# Estimates from a network trained on simulations for possibly hypothetical materials

[ML-r²SCAN] monoclinic CaPd₃Zn₉ intermetallic (#12): absorptive part of the interband relative permittivity at 3 eV = 7.7
[ML-r²SCAN] orthorhombic SmNiH₃ (samarium nickel hydride) (#63): absorptive part of the interband relative permittivity at 3 eV = 8
[ML-r²SCAN] LaAu4Si2 (Cmmm): absorptive part of the interband relative permittivity at 3 eV = 12
[ML-r²SCAN] orthorhombic Y₂Zn₅Fe intermetallic (#63): absorptive part of the interband relative permittivity at 3 eV = 11
[ML-r²SCAN] orthorhombic LiGaFe₄Co₂ intermetallic (#44): absorptive part of the interband relative permittivity at 3 eV = 14
[ML-r²SCAN] orthorhombic Al₄Ni₆GeIr₂Pt₃ (#25): absorptive part of the interband relative permittivity at 3 eV = 13
[ML-r²SCAN] hexagonal Tb₃Fe₁₃B₂ (terbium iron boride) (#191): absorptive part of the interband relative permittivity at 3 eV = 14
[ML-r²SCAN] monoclinic La₃Hf₄In₂ intermetallic (#12): absorptive part of the interband relative permittivity at 3 eV = 13